Task: estimate the ML-r²SCAN result for Mg3ZnS [Cmcm].
Answer: intrinsic resistivity at 300 K 20.4 μΩ·cm

Q: What does ML-r²SCAN give for SrZn2(AlO3)2 [P2_12_12_1, orthorhombic]?
A: The static εr is 9.9.

Q: What does ML-r²SCAN+rVV10 with HSE06 band edges give for BaSe (100)/SiO2 (110) (I-42d)?
A: The valence band step from SiO2 to BaSe is 3.54 eV.

Q: What does ML-r²SCAN with HSE06's shift give for a-As35Ge13Se36S16 (remark: a learned potential made the glass; this method failed a lab check)?
A: The predicted Tauc-plot optical bandgap is 1.60 eV.